Estimated by a model fitted to DFT

Q: What does ML-r2SCAN+rVV10 give for hexagonal Li$_{3}$As(0001) on top of α-CdP$_{2}$(100)?
A: The work of separation is 0.86 J/m².

Q: What does ML-r2SCAN+rVV10 give for P4/mmm TaRu(101) on F-43m CdSe(100) (remark: this method failed a lab check: work of separation)?
A: The work of separation is 2.17 J/m².

Q: What does ML-r2SCAN+rVV10 give for orthorhombic TlI(001) on top of cubic CsF(100)?
A: The work of separation is 0.29 J/m².

Q: What does ML-r2SCAN+rVV10 give for SiO$_{2}$(101) [I$\bar{4}$2d] on top of trigonal GaAsO$_{4}$(0001)?
A: The work of separation is 2.87 J/m².